{"formula": "Sr₂Zn₃Ga₄In", "sg": "P321, no. 150", "xc": "ML-r2SCAN", "absorption of a small sphere in water (400 to 700 nm) [μm²/μm³]": 13.3}